Estimates, from a fitted model

Hint: RbSr$_{4}$V$_{3}$O [I4/mcm] has an ML-estimated lattice parameter c of 12.73 Å.

Property summary for Hf$_{1.7}$Ni$_{2.3}$: ML-estimated compression modulus, 170 gigapascals.

Among its properties, LiSm(WO$_{4}$)$_{2}$ has an ML-estimated thermal conductivity κ of 1.8 W m⁻¹ K⁻¹.

Properties of CdBr$_{3}$
ML-estimated melting point: 405 K

In RbDySnS4 [P212121], ML-estimated band gap is 2.80 eV.

In what follows, the ML-estimated atomic volume of La$_{2}$NTaO$_{7}$ is taken as 13.7 Å³.

If I recall correctly, YbCd$_{2}$ has an ML-estimated formation enthalpy of -0.33 eV/atom.

It is known that C$_{0.018}$Ir$_{0.882}$Sb$_{0.84}$Se has an ML-estimated band gap energy of 1.26 electronvolts.